{"formula": "Pd3Nb4Se12", "sg": "P-1", "xc": "ML-HSE06", "estimated bandgap energy [eV]": 0.00}